Surrogate-model predictions for possibly hypothetical materials (not calculations)

ML-r2SCAN+rVV10 predicts that BaSr₂NiO [#123] has an unscreened free-electron (Drude) plasma energy of 2.48 eV.

ML-DFT-r2SCAN predicts that the (010) surface of Mg4MnS5 [Cm] (from the bulk band edges) has an EA of 2.82 eV.